Estimated by a model fitted to DFT

crystal	symmetry	case	theory	remark	result
α-quartz SiO2	-	nearest-neighbour pair of one Ga atom in place of a host Si atom and H at an interstitial site	ML-HSE06	shallow levels aren't counted	location of ε(+1/0) above the valence band edge 0.23 eV
wurtzite GaN	-	nearest-neighbour pair of one Si atom in place of a host Ga atom and substitutional Nb on the Ga site	ML-estimated HSE06	shallow levels aren't counted	transition level above valence band (+3/+2) 1.62 eV
crystalline InGaZnO4, with Ga and Zn ordered in rows	-	Sc at a site normally held by In with P on the O sublattice as its nearest neighbour	surrogate HSE06	shallow levels aren't counted	+3/+1 ionization level above the VBM 1.5 eV
bulk hexagonal BN	-	single O interstitial adjacent to Li substituting for B	ML-HSE06	shallow levels aren't counted	transition level above valence band (+2/+1) 0.35 eV
bixbyite In2O3	-	Ti on In's site next to interstitial C	ML-predicted HSE06	shallow levels aren't counted	ε(+3/+1) − E_V 2.04 eV
germanium	-	S on Ge's site next to interstitial O	ML-estimated HSE06	shallow levels aren't counted	+1/0 level, VBM-referenced 0.3 eV
β-Ga2O3	-	extra, interstitial Li atom beside interstitial Cl	surrogate HSE06	shallow levels aren't counted	transition level above valence band (+1/0) 3.04 eV
rutile SnO2	P42/mnm	W_Sn-C_i complex	ML-predicted HSE06	shallow levels aren't counted	+1/0 charge-state transition energy above the VBM 2.55 eV
C	Fd-3m	vacancy of C next to interstitial vanadium (V, which isn't a vacancy)	ML-estimated HSE06	shallow levels aren't counted	transition level above valence band (-1/-2) 4.95 eV
4H-carborundum	-	complex of a Li substitutional on Si and a vanadium substitutional on Si	estimated HSE06	shallow levels aren't counted	ε(0/-1) − E_v 0.97 eV
bulk 2H-WSe2	-	Mg_W substitutional defect immediately neighbouring the B-on-W substitution	ML-HSE06	shallow levels aren't counted	ε(-1/-2) above the valence band maximum 0.75 eV
monoclinic HfO2	-	Li_i-Li_i complex	ML-estimated HSE06	shallow levels aren't counted	+2/0 level relative to the VBM 4.99 eV